# A fitted model's guesses for known or invented materials (not simulated directly)

Sc3V20Rh8W [Amm2], V and W on each other's sites, charge: 0 by ML-r²SCAN → energy to exchange two nearby atoms -0.29 eV
Cs2PtC2 [P-3m1] by ML-r2SCANh → predicted band gap 1.83 eV
hexagonal Ru (ruthenium) [P6_3/mmc], dilute limit of Nb doping by ML-r²SCAN → heat of solution from its element -0.55 eV
KNa4Br5 [C2/m] by ML-r2SCAN+rVV10 → hole mass 2.59 m_e